Neural-network predictions

With ML-r2SCAN+rVV10 with HSE06 band edges, we obtain for Os(0001) on TiO2-ended SrTiO3(001) (cubic perovskite structure) an n-type SBH of 0.44 eV. With ML-r2SCAN+rVV10 with HSE06 band edges, we obtain for TiN (001)/Si2N2O (110) (sinoite structure) an n-type SBH of 3.67 eV. With ML-r2SCAN+rVV10 with HSE06 band edges, we obtain for Ga(010) on MgO(110) (rock salt structure) an n-type SBH of 2.72 eV. Calculations on Ag (001)/SiC (11−20) (4H structure) with ML-r2SCAN+rVV10 with HSE06 band edges yield an n-type SBH of 1.52 eV. Calculations on Pt (001)/LiGaO2 (010) (β-NaFeO2 structure) with ML-r2SCAN+rVV10 with HSE06 band edges yield an n-type SBH of 2.14 eV. Calculations on Re(0001) on B2O3(01−11) (trigonal boria structure) with ML-r2SCAN+rVV10 with HSE06 band edges yield an n-type SBH of 3.37 eV. With ML-r2SCAN+rVV10 with HSE06 band edges, we obtain for In(101) on LaOCl(001) (matlockite structure) an n-type SBH of 1.45 eV. With ML-r2SCAN+rVV10 with HSE06 band edges, we obtain for Ir (001)/ZnO (11−20) (wurtzite structure) an n-type SBH of 0.37 eV. With ML-r2SCAN+rVV10 with HSE06 band edges, we obtain for Pd (001)/KCl (110) (rock salt structure) an n-type SBH of 2.85 eV. With ML-r2SCAN+rVV10 with HSE06 band edges, we obtain for Pd (001)/LiCl (110) (rock salt structure) an n-type SBH of 4.14 eV. With ML-r2SCAN+rVV10 with HSE06 band edges, we obtain for Os (0001)/BaO-terminated BaSnO3 (001) (cubic perovskite structure) an n-type SBH of -0.06 eV. With ML-r2SCAN+rVV10 with HSE06 band edges, we obtain for In(101) on Sr-ended SrZrO3(101) (orthorhombic perovskite structure) an n-type SBH of 1.53 eV. With ML-r2SCAN+rVV10 with HSE06 band edges, we obtain for Fe(110) on SnO2(100) (rutile structure) an n-type SBH of -0.39 eV. Calculations on Ir (001)/SrO-terminated SrTiO3 (001) (cubic perovskite structure) with ML-r2SCAN+rVV10 with HSE06 band edges yield an n-type SBH of 1.02 eV. With ML-r2SCAN+rVV10 with HSE06 band edges, we obtain for V (110)/ZnF2 (110) (rutile structure) an n-type SBH of 1.34 eV. Calculations on Ru (0001)/MgAl2O4 (001) (spinel structure) with ML-r2SCAN+rVV10 with HSE06 band edges yield an n-type SBH of 3.33 eV. Calculations on Ta(110) on PbF2(110) (fluorite structure) with ML-r2SCAN+rVV10 with HSE06 band edges yield an n-type SBH of 2.19 eV. With ML-r2SCAN+rVV10 with HSE06 band edges, we obtain for Pd(111) on LaInO3(001) (orthorhombic perovskite structure) an n-type SBH of 2.10 eV. Calculations on Ba(110) on BaWO4(101) (scheelite structure) with ML-r2SCAN+rVV10 with HSE06 band edges yield an n-type SBH of 0.73 eV. Calculations on Al3Sc(111) on Ta2O5(110) (B-type pentoxide structure) with ML-r2SCAN+rVV10 with HSE06 band edges yield an n-type SBH of 0.98 eV. With ML-r2SCAN+rVV10 with HSE06 band edges, we obtain for Pb (001)/Ca-terminated CaTiO3 (010) (orthorhombic perovskite structure) an n-type SBH of 1.30 eV. Calculations on Tl (0001)/Nb2O5 (111) (B-type pentoxide structure) with ML-r2SCAN+rVV10 with HSE06 band edges yield an n-type SBH of 0.50 eV. Calculations on Ga (010)/SnO2 (100) (rutile structure) with ML-r2SCAN+rVV10 with HSE06 band edges yield an n-type SBH of -0.55 eV. Calculations on Fe(110) on Li-ended LiAlO2(101) (γ-LiAlO2 structure) with ML-r2SCAN+rVV10 with HSE06 band edges yield an n-type SBH of 2.19 eV. Calculations on Mo (110)/Ta3N5 (110) (pseudobrookite structure) with ML-r2SCAN+rVV10 with HSE06 band edges yield an n-type SBH of 0.33 eV. Calculations on W (110)/C (111) (diamond structure) with ML-r2SCAN+rVV10 with HSE06 band edges yield an n-type SBH of 4.05 eV. With ML-r2SCAN+rVV10 with HSE06 band edges, we obtain for Os(0001) on K-ended KMgF3(001) (cubic perovskite structure) an n-type SBH of 6.05 eV. With ML-r2SCAN+rVV10 with HSE06 band edges, we obtain for Re (0001)/HfGeO4 (001) (scheelite structure) an n-type SBH of 2.11 eV. With ML-r2SCAN+rVV10 with HSE06 band edges, we obtain for TiAl (101)/YTaO4 (−111) (M′-fergusonite structure) an n-type SBH of 1.32 eV. With ML-r2SCAN+rVV10 with HSE06 band edges, we obtain for RuAl (110)/In2O3 (11−20) (corundum structure) an n-type SBH of -0.59 eV. With ML-r2SCAN+rVV10 with HSE06 band edges, we obtain for Pd(001) on SnO2(110) (rutile structure) an n-type SBH of 0.16 eV. Calculations on Ru (0001)/CaF2 (110) (fluorite structure) with ML-r2SCAN+rVV10 with HSE06 band edges yield an n-type SBH of 4.32 eV.